According to ML-DFT-r2SCAN, Au and Pt on each other's sites in PtAu3 [Pm-3m] (charge: 0) has a formation energy of a close antisite pair of 0.15 eV.
At the ML-DFT-r2SCAN level, Cu and Ba on each other's sites in Ba6Cu2C [P21/c] (charge: 0) shows a formation energy of a close antisite pair of 2.25 eV.
According to ML-DFT-r2SCAN, the Al–B antisite pair in Al$_2$B$_4$O$_9$ [P2$_1$/c] (charge: 0) has a formation energy of a close antisite pair of 1.99 eV.
At the ML-r2SCAN+rVV10 level, Si and K on each other's sites in RbKSiSeS2 [C2/m] (charge: 0) shows a formation energy of a close antisite pair of 3.23 eV.
At the ML-DFT-r2SCAN level, the As–Ni antisite pair in nickel arsenide (NiAs) [Pnma] (charge: 0) shows a formation energy of a close antisite pair of 3.21 eV.
At the ML-DFT-r2SCAN level, the Rh–Be antisite pair in BeRh$_3$ [C2/m] (charge: 0) shows a formation energy of a close antisite pair of 0.56 eV.
At the ML-DFT-r2SCAN level, the Ag–Al antisite pair in Ag$_3$AlSc$_4$ [P4/mmm] (charge: 0) shows a formation energy of a close antisite pair of 0.04 eV.
At the ML-DFT-r2SCAN level, the Ca–La antisite pair in CaLaZr [F$\bar{4}$3m] (charge: 0) shows a formation energy of a close antisite pair of -0.21 eV.